Formula & Functional & Remark & Result \\
\hline
Au(111) on MgGa2O4(001) (spinel structure) & ML-r²SCAN+rVV10 & this method failed a lab check & interfacial work of separation 0.73 J/m² \\
Ge36S35Se19Hf10 glass & ML-r²SCAN+rVV10 & a learned potential made the glass & Young's modulus 32.4 GPa \\